AgUBr6 in P-31m by ML-r²SCAN shifted to the HSE06 gap with spin–orbit coupling => lowest photon energy with direct absorption coefficient α_dir ≥ 10 μm⁻¹ 2.5 eV
Ca₂InGaO₅ in Cmc2₁ by ML-r²SCAN shifted to the HSE06 gap => lowest photon energy with direct absorption coefficient α_dir ≥ 10 μm⁻¹ 5.2 eV